{"formula": "Tl2CdSiS4(001) surface", "sg": "I-42m", "case": "from the bulk band edges", "xc": "ML-r²SCAN", "IP [eV]": 4.71}
{"formula": "Li2MgAl2S5(30-2) surface", "sg": "P2_1", "case": "from the bulk band edges", "xc": "ML-r²SCAN", "IP [eV]": 6.81}
{"formula": "Sc9Tl3Pb2S17(110) surface", "sg": "C2/m", "case": "from the bulk band edges", "xc": "ML-r²SCAN+rVV10", "IP [eV]": 5.35}
{"formula": "AgGaSe2", "sg": "I-42d", "case": "(102) surface, from the bulk band edges", "xc": "ML-r²SCAN", "IP [eV]": 5.61}
{"formula": "AgCuS4", "sg": "P2/c", "case": "(010) surface, from the bulk band edges", "xc": "ML-r²SCAN", "IP [eV]": 4.99}
{"formula": "ReSi3P3(010) surface", "sg": "Pm", "case": "from the bulk band edges", "xc": "ML-r²SCAN+rVV10", "IP [eV]": 5.22}
{"formula": "TaTl3ZnSe4S", "sg": "P31", "case": "(11-20) surface, from the bulk band edges", "xc": "ML-HSE06", "IP [eV]": 5.39}
{"formula": "Hf2N2S(01-11) surface", "sg": "P-3m1", "case": "from the bulk band edges", "xc": "ML-HSE06", "IP [eV]": 5.57}
{"formula": "RuAsSe", "sg": "P21", "case": "(101) surface, from the bulk band edges", "xc": "ML-HSE06", "IP [eV]": 5.50}
{"formula": "GdNi2Bi3O8(11-26) surface", "sg": "R3m", "case": "from the bulk band edges", "xc": "ML-HSE06", "IP [eV]": 5.44}
{"formula": "RbSb4F13(100) surface", "sg": "I-4", "case": "from the bulk band edges", "xc": "ML-HSE06", "IP [eV]": 8.41}
{"formula": "KBeSb", "sg": "P63/mmc", "case": "(10-12) surface, from the bulk band edges", "xc": "ML-r²SCAN+rVV10", "IP [eV]": 3.80}
{"formula": "Sr9Pb3O2(01-12) surface", "sg": "P-3m1", "case": "from the bulk band edges", "xc": "ML-HSE06", "IP [eV]": 2.07}
{"formula": "Ca2MgP2(110) surface", "sg": "Cmc2_1", "case": "from the bulk band edges", "xc": "ML-HSE06", "IP [eV]": 3.82}
{"formula": "MgScAlCr2O7(001) surface", "sg": "Cm", "case": "from the bulk band edges", "xc": "ML-HSE06", "IP [eV]": 6.26}
{"formula": "NaPb4O4Cl(110) surface", "sg": "P4/n", "case": "from the bulk band edges", "xc": "ML-r²SCAN+rVV10", "IP [eV]": 5.13}